- bcc columbium, isolated La impurity: ML-r2SCAN impurity solution energy relative to its pure element 2.0 eV
- La<sub>3</sub>CuSiS<sub>7</sub> in P6<sub>3</sub>, neodymium on the copper site, under the most favorable growth conditions for the defect: ML-r²SCAN with HSE06 band edges (remark: further charges may be stable) formation energy for EF in the middle of the band gap 1.9 eV
- a-Ge42Se27Te31: ML-r²SCAN+rVV10 (remark: a learned potential made the glass) formation energy E_f 0.0 eV/atom
- amorphous Ge32Se54Ga14: ML-HSE06 (remark: a learned potential made the glass) predicted electronic band gap ignoring tail states 2.1 eV
- CrAuNbS7 in C2/m, (100) slab: ML-r²SCAN+D4 electron work function 5.4 eV
- VN on a CdTe(110) substrate: ML-r²SCAN with HSE06 band edges (remark: this method failed a lab check) n-SBH 0.3 eV
- IrAgF6 in R-3, (01-12) slab, from the bulk band edges: ML-r2SCAN valence band maximum below the vacuum level 7.4 eV
- CoNiMg6O8 in P4/mmm, (110) slab: ML-r2SCAN surface formation energy 1.1 J m-2
- Ni(111)–monolayer antimonene interface: ML-r²SCAN+rVV10 with HSE06 band edges (remark: this method failed a lab check) n-SBH 0.9 eV
- FeCrLi4P2S9 in P1: ML-r²SCAN+rVV10 (remark: without LO-TO splitting) highest optical phonon frequency at Γ 562 cm⁻¹
- a-Si0.61Zr0.27B0.12O1.94: ML-r²SCAN+rVV10 (remark: a learned potential made the glass) density 3.0 g/cc
- TiGePt4O12 in Imm2, (101) surface: ML-r2SCAN valence band maximum below the vacuum level 6.6 eV
- amorphous Si76B15Al9 oxide: ML-r²SCAN with HSE06's shift (remark: a learned potential made the glass; this method failed a lab check) predicted optical band gap Eg from the Tauc plot 7.7 eV
- Ta5B4H9Ru5W in P6_3/mmc: ML-r2SCAN enthalpy of formation -0.3 eV/atom
- VWS4 in P21/c: ML-HSE06 high-frequency dielectric constant 13
- Ni15In7Al7O36 in Cmm2: ML-r²SCAN+U+rVV10 and HSE06 high-frequency dielectric constant 4.1